1. PbHg₇Sr₈Si₁₆Ge₃₂ [P1]: ML-HSEsol predicted E_g 0.46 eV
2. Zr₄ScN₃ [P6₃/mmc]: ML-r²SCAN modulus of elasticity in shear 101 GPa
3. amorphous Se25Al12Ge10S53: ML-r2SCAN+D3 (remark: a learned potential made the glass) energy of formation (E_form) -0.33 eV/atom
4. monolayer ZrS3 on Cu(111): ML-r2SCAN+rVV10 with HSE06 band edges (remark: this method failed a lab check) Schottky barrier height for electrons 0.15 eV